Rough figures, taken from calculations and perturbed at random

{"formula": "W", "case": "W-site Ni with an adjacent W vacancy, bcc", "xc": "approximate r2SCAN", "migration barrier (in all three dimensions) [eV]": 1.71}